Estimates for ideal, clean interfaces

DyH₂(110) with a Mo(110) overlayer by ML-predicted r2SCAN+rVV10 → work of separation 2.5 J/m²
Fe₃Si(111) with a Mo₂C(101) overlayer by ML-predicted r2SCAN+rVV10 → work of separation 4.9 J/m²
P6/mmm YCu5(10-10) on Cmcm NbB(001) by ML-predicted r2SCAN+rVV10 → work of separation 3.5 J/m²
Ga₂AsP(100) [zincblende (110)] with a bixbyite-type Pr₂O₃(110) overlayer by ML-predicted r2SCAN+rVV10 → work of separation 1.5 J/m²
Ti₃Ge(101) with a Nb₅Te₄(100) overlayer by ML-predicted r2SCAN+rVV10 → work of separation 1.7 J/m²
W₂C(111) with a Pt₂Ge₃(100) overlayer by ML-predicted r2SCAN+rVV10 → work of separation 3.9 J/m²
TiSi(210) with a Na(110) overlayer by ML-predicted r2SCAN+rVV10 → work of separation 1.1 J/m²
Pnma PtGe(001) on I-4 ZnIn2Se4(100) by ML-predicted r2SCAN+rVV10 (remark: this method failed a lab check: work of separation) → work of separation 0.8 J/m²
P-3m1 CaI2(0001) on F-43m ZnTe(111)A by ML-predicted r2SCAN+rVV10 → work of separation 0.2 J/m²
InN(0001)A with a Pd₃P₂S₈(0001) overlayer by ML-predicted r2SCAN+rVV10 → work of separation 0.6 J/m²
Mg(0001) with a Ti₄O₅(001) overlayer by ML-predicted r2SCAN+rVV10 → work of separation 1 J/m²
Os(0001)/Mo-terminated rhombohedral MoB2-type MoB₂(0001) by ML-predicted r2SCAN+rVV10 (remark: this method has passed no lab check, and failed one on pairs that react) → work of separation 5.7 J/m²
InF₃(01-12) with a Ta(110) overlayer by ML-predicted r2SCAN+rVV10 (remark: this method failed a lab check: work of separation) → work of separation 2.5 J/m²
P₂O₅(100) with a Nb₂Se(001) overlayer by ML-predicted r2SCAN+rVV10 (remark: this method failed a lab check: work of separation) → work of separation 0.6 J/m²
Fm-3m NdSe(100) on Pm-3m YAg(111) by ML-predicted r2SCAN+rVV10 → work of separation 1.4 J/m²
CdTe(110) with a Rb₂Se(110) overlayer by ML-predicted r2SCAN+rVV10 → work of separation 0.5 J/m²
R-3m NaScO2(0001) on Fm-3m Be2C(111) by ML-predicted r2SCAN+rVV10 → work of separation 0.4 J/m²
ScTe(10-10) with a PdSi(101) overlayer by ML-predicted r2SCAN+rVV10 → work of separation 1 J/m²
PtCoO₂(01-12) with a PdTe(10-10) overlayer by ML-predicted r2SCAN+rVV10 → work of separation 1.1 J/m²
NaBr(100) with a Co₃O₄(100) overlayer by ML-predicted r2SCAN+rVV10 → work of separation 0.9 J/m²
Sr(001) on Ca-ended CaZrO3(010) (orthorhombic perovskite structure) by ML-predicted r2SCAN+rVV10 (remark: this method failed a lab check: a work of adhesion's change between two substrates) → work of separation 0.9 J/m²
PrH₂(111) with a HoMg(100) overlayer by ML-predicted r2SCAN+rVV10 → work of separation 1.6 J/m²
ZrRu(111) with a ZrNi₃(0001) overlayer by ML-predicted r2SCAN+rVV10 → work of separation 4.1 J/m²
Pm-3n Mo3Ge(100) on R-3m BaGeF6(10-10) by ML-predicted r2SCAN+rVV10 (remark: this method failed a lab check: work of separation) → work of separation 0.9 J/m²
Fd-3m ScNi2(111) on P4/mmm Ba2Nb5O9(001) by ML-predicted r2SCAN+rVV10 → work of separation 2.8 J/m²
trigonal GeO₂(10-10) with a Ba₃SnO(110) overlayer by ML-predicted r2SCAN+rVV10 (remark: this method failed a lab check: work of separation) → work of separation 2.1 J/m²
TaRu(101) with a PdAs₂(100) overlayer by ML-predicted r2SCAN+rVV10 → work of separation 3.1 J/m²
CoSi(111) with an Ag(111) overlayer by ML-predicted r2SCAN+rVV10 → work of separation 2.3 J/m²
Na(110)/rhenium diboride-type ReB₂(10−10) by ML-predicted r2SCAN+rVV10 (remark: this method has passed no lab check, and failed one on pairs that react) → work of separation 2 J/m²
Pd(001)/rock salt-type HfC(110) by ML-predicted r2SCAN+rVV10 (remark: this method has passed no lab check, and failed one on pairs that react) → work of separation 4.5 J/m²
AgCuS(110) with a WC(10-10) overlayer by ML-predicted r2SCAN+rVV10 (remark: this method failed a lab check: work of separation) → work of separation 1.9 J/m²
Y₃Al₅O₁₂(110) with a Nb(110) overlayer by ML-predicted r2SCAN+rVV10 (remark: this method failed a lab check: work of separation) → work of separation 2.1 J/m²